Surrogate-model predictions for materials that may not exist (not simulated directly):

ML-r2SCAN+rVV10 run on Ag2CuBr3 in P3m1 finished: hole mass = 2.05 m_e
ML-HSE06 with spin–orbit coupling run on AlAs1−xSbx (x = 0.1875)/gallium arsenide interface on a (001) InP substrate (remark: this method failed a lab check) finished: hole barrier from the first layer into the second = -0.40 eV
ML-r2SCAN meta-GGA run on Fe13O14 in R-3, (10-11) surface finished: adsorption energy of F by r2SCAN = -1.27 eV
ML-r2SCAN+rVV10 run on magnesium (0001)/PdCoO2 (0001) stack, lattice match 3 (remark: this method failed a lab check) finished: work of separation = 4.92 J/m²
ML-r2SCAN meta-GGA run on TmPdSn in P-62m, neutral vacant Tm site (VTm), Tm-rich chemical potentials finished: formation energy = 3.15 eV
ML-r2SCAN+rVV10 with HSE06 band edges run on 1L-MoS2 in contact with titanium nitride (100) (remark: this method failed a lab check) finished: electron barrier = 0.13 eV
ML-HSE06 with spin–orbit coupling run on InxGa1−xN (x = 0.25)/InxAl1−xN (x = 0.3125) interface on a (0001) In0.125Al0.875N substrate (remark: this method failed a lab check) finished: hole barrier from the first layer into the second = 0.30 eV
ML-r2SCAN+rVV10 run on SrPdBi in F-43m finished: formation energy = -0.74 eV per atom
ML-HSE06 hybrid DFT run on Li2Pb3NpS6 in C2/m, vacant S site (VS) (remark: further charges may be stable) finished: transition level above valence band (0/-1) = 1.62 eV
ML-r2SCAN+rVV10 run on SnV4Te8 in F-43m finished: bulk modulus = 45.5 GPa
ML-r2SCAN meta-GGA run on LaIrSn5 in P4/mmm finished: formation energy = -0.41 eV per atom
ML-r2SCAN meta-GGA run on Al6WO12 in P-1, (01-1) surface finished: ionization energy = 7.47 eV
ML-r2SCAN meta-GGA run on Ti3Ru3OsSb2 in R3m finished: hole mass = 0.58 m_e
ML-r2SCAN meta-GGA run on Hf2Cu deposited on silicon (110), with Se segregation finished: interface energy = -0.15 J/m²
ML-r2SCAN meta-GGA run on In2Sn in C2/m, (20-1) surface finished: work function = 4.04 eV
ML-r2SCAN meta-GGA run on AgSb2 in Pnnm, (010) surface finished: work function = 4.51 eV
ML-HSE06 hybrid DFT run on SrSb2F12 in P-1, O-on-F substitution (OF) (remark: further charges may be stable) finished: transition level above valence band (+1/0) = 1.62 eV
ML-r2SCAN+rVV10 with HSE06 band edges run on nickel carbide (01-12)/magnesium chloride (0001) contact (remark: this method failed a lab check) finished: electron barrier = 1.53 eV
ML-r2SCAN+rVV10 run on bilayer CrOCl (remark: this method failed a lab check) finished: work of separation = 0.238 J/m²
ML-r2SCAN meta-GGA run on Sr4Y2C in I41/amd, (101) surface finished: adsorption energy of CO by r2SCAN = -2.44 eV
ML-r2SCAN meta-GGA run on MnFe3C in Pm-3m finished: plasma frequency = 3.51 eV
ML-r2SCAN with HSE06 band edges run on TaSn2 deposited on diamond (100) (remark: this method failed a lab check) finished: electron barrier = 4.11 eV
ML-HSE06 with spin–orbit coupling run on Si0.53125Ge0.34375Sn0.125/Si on GaAs(110) (remark: this method failed a lab check) finished: hole barrier from the first layer into the second = 0.38 eV
ML-r2SCAN+rVV10 run on bilayer PdAsSe (remark: this method failed a lab check) finished: work of separation = 0.461 J/m²